| Formula | Symmetry | Method | Estimated electronic band gap [eV] |
|---|---|---|---|
| TeS | I4/mmm | ML-r2SCAN+rVV10 | 0.0 |
| K3NaHg2Br9 | P-3m1 | ML-r2SCAN | 0.0 |